These calculated values have been blurred a little, so none is exact

## NiSi [Pnma], V_Si-mediated B_Si diffusion, orthorhombic
approximate r2SCAN meta-GGA results
migration energy barrier along the [0 1 0] direction: 0.99 eV